Surrogate-model predictions

Formula, Method, Remark, W_sep [J/m^2]
hexagonal close-packed Os(10-10) with an orthorhombic Pt2Ge3(100) overlayer, ML-estimated r²SCAN+rVV10, -, 3.78
PbFCl-type NdSF(001) with a TaN(11-20) [P-62m] overlayer, ML-estimated r²SCAN+rVV10, this method failed a lab check: work of separation, 0.55
hexagonal AlN(10-10) with a CsCl-type HoRh(100) overlayer, ML-estimated r²SCAN+rVV10, this method failed a lab check: work of separation, 2.63
Pnma Co2Si(101) on P-421m BaSe3(100), ML-estimated r²SCAN+rVV10, this method failed a lab check: work of separation, 2.25
hexagonal GaS(0001) with a cubic AlP(111)A overlayer, ML-estimated r²SCAN+rVV10, -, 0.27
Ir(001) on LaInO3(001) (orthorhombic perovskite structure), ML-estimated r²SCAN+rVV10, this method failed a lab check: a work of adhesion's change between two substrates, 2.21
cubic NaF(100) with a cubic Rb2TeCl6(100) overlayer, ML-estimated r²SCAN+rVV10, -, 0.18
hexagonal Ta5N6(0001) with a cubic ThN(100) overlayer, ML-estimated r²SCAN+rVV10, -, 2.19
trigonal Si3N4(10-10) with an orthorhombic Pd2B(101) overlayer, ML-estimated r²SCAN+rVV10, this method failed a lab check: work of separation, 2.15
Bi(0001) on top of YB-ended aluminium diboride-structured YB2(11−21), ML-estimated r²SCAN+rVV10, "this method has passed no lab check, and failed one on pairs that react", 0.98
Fm-3m Rh(111) on P4/mbm V3B2(110), ML-estimated r²SCAN+rVV10, -, 6.11
cubic RuSi(110) with a tetragonal SnO2(100) overlayer, ML-estimated r²SCAN+rVV10, -, 2.54
matlockite-type CaHBr(001) with a cubic CaO(100) overlayer, ML-estimated r²SCAN+rVV10, -, 0.26
orthorhombic PtO2(010) with a cubic V3Si(100) overlayer, ML-estimated r²SCAN+rVV10, this method failed a lab check: work of separation, 5.94
Pt(111) on top of Al-ended 211 MAX-structured Ta2AlC(0001), ML-estimated r²SCAN+rVV10, "this method has passed no lab check, and failed one on pairs that react", 5.08
Pm-3m LaB6(111) on Pm-3m RuAl(110), ML-estimated r²SCAN+rVV10, -, 2.81